These calculated values have been blurred a little, so none is exact.

In the approximate HSE06 description of Sn in place of Al or Ga at the interface of Al0.25Ga0.75N on GaN(0001) (2.85×10¹⁴ per cm²), the segregation energy (from the interior of GaN) is about 0.04 eV.
The table lists the approximate r2SCAN segregation energy (from the interior of Si) for an interfacial C_Ge or C_Si defect in the Si<sub>0.5</sub>Ge<sub>0.5</sub>/Si(111) heterostructure (1.95×10¹⁴ cm⁻²) (remark: the alloy is an ordered stand-in) as -0.10 eV.
If you need the segregation energy (from the interior of Si) for the Cu interstitial at the interface between Ge and the Si(110) substrate (0.8×10¹⁴ cm⁻²) (remark: another sort of site lies lower), approximate r2SCAN gives 0.03 eV.
Applied to Mn substituting for Al or In at the In<sub>0.5</sub>Al<sub>0.5</sub>As/InP(001) interface (1.43×10¹⁴ cm⁻²), approximate HSE06 gives the segregation energy (from the interior of InP) as about 0.0 eV.
For Sb substituting for As or P at the In<sub>0.5</sub>Al<sub>0.5</sub>As/InP(001) interface (1.43×10¹⁴ cm⁻²), the approximate r2SCAN segregation energy (from the interior of In0.5Al0.5As) is -0.05 eV.
Question: For the Cu interstitial at the interface between Ge and the Si(110) substrate (1.59×10¹⁴ cm⁻²) (remark: another sort of site lies lower), what is the segregation energy (from the interior of Ge) in approximate HSE06? Answer: about -0.3 eV.
We report the approximate r2SCAN segregation energy (from the interior of Al0.5Ga0.5As) for Be substituting for Al or Ga at the Al<sub>0.5</sub>Ga<sub>0.5</sub>As/GaAs(001) interface (0.78×10¹⁴ cm⁻²) as about -0.05 eV.
According to approximate HSE06, the segregation energy (from the interior of In0.5Al0.5P) for B replacing Al, Ga or In at the interface of In<sub>0.5</sub>Al<sub>0.5</sub>P grown on (001) In<sub>0.5</sub>Ga<sub>0.5</sub>P (1.55×10¹⁴ cm⁻²) equals -0.07 eV.
Result for an interfacial Mg_Ge or Mg_Si defect in the Si<sub>0.5</sub>Ge<sub>0.5</sub>/Si(001) heterostructure (1.69×10¹⁴ cm⁻²) (remark: the alloy is an ordered stand-in), approximate r2SCAN level, segregation energy (from the interior of Si0.5Ge0.5): about 0.0 eV.
The approximate HSE06 functional places the segregation energy (from the interior of InP) for Zn substituting for Ga or In at the In<sub>0.5</sub>Ga<sub>0.5</sub>As/InP(001) interface (1.43×10¹⁴ cm⁻²) at -0.2 eV.
Approximate r2SCAN predicts the segregation energy (from the interior of InP) for O substituting for As or P at the In<sub>0.5</sub>Ga<sub>0.5</sub>As/InP(001) interface (0.72×10¹⁴ cm⁻²) to be about -0.07 eV.
For Te_As at the Al<sub>0.25</sub>Ga<sub>0.75</sub>As/GaAs(001) interface (1.56×10¹⁴ cm⁻²), the segregation energy (from the interior of GaAs) at the approximate r2SCAN level of theory is 0.08 eV.
The approximate r2SCAN data give the segregation energy (from the interior of Si) for F as an interstitial at the interface of Ge on Si(111) (1.95×10¹⁴ per cm²) (remark: another sort of site lies lower) as 0.00 eV.
Checked the approximate HSE06 segregation energy (from the interior of Si) for H as an interstitial at the interface of Si on Si0.75Ge0.25(001) (1.66×10¹⁴ per cm²) (remark: the alloy is an ordered stand-in) and got about 0.00 eV.
The approximate r2SCAN prediction for the segregation energy (from the interior of GaAs) of S_As at the Al<sub>0.5</sub>Ga<sub>0.5</sub>As/GaAs(001) interface (1.56×10¹⁴ cm⁻²) is -0.1 eV.
Based on approximate r2SCAN, the segregation energy (from the interior of Si0.75Ge0.25) for Pb in place of Ge or Si at the interface of Si0.75Ge0.25 on Si(001) (1.69×10¹⁴ per cm²) (remark: the alloy is an ordered stand-in) is estimated at about -0.1 eV.
